O vacancy in Al2HfO5 (P-1) was studied in ML-hybrid DFT (HSE06) (remark: further charges may be stable), where its transition level ε(1+/0) measured from the VBM equals 4.24 eV.

Within ML-hybrid DFT (HSE06), the point defect C_{i} in C21H21NO (P1) (remark: further charges may be stable) is found to have a transition level ε(1+/0) measured from the VBM of 1.33 eV.

The point defect H_{i} in CoGa2O6Pt (Pcca) was studied in ML-hybrid DFT (HSE06) (remark: further charges may be stable), where its transition level ε(1+/0) measured from the VBM equals 2.11 eV.

The point defect Te_{i} in AgScTe2 (I-42d) was studied in ML-hybrid DFT (HSE06) (remark: further charges may be stable), where its transition level ε(1+/0) measured from the VBM equals 0.22 eV.

Within ML-r2SCAN+rVV10 with HSE06 band edges, the point defect As_{Al} in AlAs4BiSiZn (P213) (remark: further charges may be stable) is found to have a transition level ε(1+/0) measured from the VBM of 0.62 eV.

Within ML-hybrid DFT (HSE06), the point defect v_{N} in MoN4SrZn2 (Pc) (remark: further charges may be stable) is found to have a transition level ε(1+/0) measured from the VBM of 2.28 eV.

Within ML-r2SCAN with HSE06 band edges, the point defect O_{i} in Lu4O9Y2 (P-3c1) (remark: further charges may be stable) is found to have a transition level ε(1+/0) measured from the VBM of 0.66 eV.

Mn on Zn's site in BaLa2ZnS5 (I4/mcm) was studied in ML-r2SCAN with HSE06 band edges (remark: further charges may be stable), where its transition level ε(1+/0) measured from the VBM equals 0.54 eV.